# Surrogate-model predictions

* glassy As₈Se₉₂: ML-r²SCAN+rVV10 (remark: a learned potential made the glass) E-modulus 11.8 GPa
* melt-quenched amorphous Co₆₇W₁₄B₁₉: ML-r2SCAN (remark: a learned potential made the glass; the modulus is about 15% above a fully relaxed glass's) E-modulus 198 GPa
* amorphous Bi65Zr24La8Pb3 oxide: ML-r²SCAN+rVV10 (remark: a learned potential made the glass) E-modulus 55 GPa
* amorphous Al84Si16 oxynitride with 50% N: ML-r²SCAN+rVV10 (remark: a learned potential made the glass) E-modulus 199 GPa
* glassy 33.5GeO₂·32.4ZnO·11.7In₂O₃·22.3SnO₂: ML-r²SCAN+rVV10 (remark: a learned potential made the glass) E-modulus 96 GPa
* glassy Si₀.₇Al₀.₃O₁.₆₁₁N₀.₁₅₉: ML-r²SCAN+rVV10 (remark: a learned potential made the glass) E-modulus 93 GPa
* melt-quenched amorphous Cu₇₉Ta₁₀P₁₁: ML-r2SCAN (remark: a learned potential made the glass; the modulus is about 15% above a fully relaxed glass's) E-modulus 99 GPa
* melt-quenched amorphous Co₇₆Si₁₃B₁₁: ML-r2SCAN (remark: a learned potential made the glass; the modulus is about 15% above a fully relaxed glass's) E-modulus 172 GPa
* glassy Hf₀.₈₆Y₀.₁₄O₀.₂₉₁N₁.₀₉₃: ML-r²SCAN+rVV10 (remark: a learned potential made the glass) E-modulus 160 GPa
* amorphous Sn61Ga21Al18 oxide: ML-r²SCAN+rVV10 (remark: a learned potential made the glass) E-modulus 137 GPa
* amorphous Ta58Sc26Sr14La2 oxide: ML-r²SCAN+rVV10 (remark: a learned potential made the glass) E-modulus 95 GPa
* glassy 37.9In₂O₃·24.8SnO₂·20.7SiO₂·16.6MgO: ML-r²SCAN+rVV10 (remark: a learned potential made the glass) E-modulus 107 GPa
* glassy 85.1ZnO·14.9La₂O₃: ML-r²SCAN+rVV10 (remark: a learned potential made the glass) E-modulus 80 GPa
* glassy Al₀.₅₃Si₀.₄₇O₁.₀₃₆N₀.₄₆₆: ML-r²SCAN+rVV10 (remark: a learned potential made the glass) E-modulus 157 GPa
* amorphous Fe66Zr13Ni15B6: ML-r2SCAN (remark: a learned potential made the glass; the modulus is about 15% above a fully relaxed glass's) E-modulus 128 GPa
* amorphous Hf71In29 oxynitride with 50% N: ML-r²SCAN+rVV10 (remark: a learned potential made the glass) E-modulus 142 GPa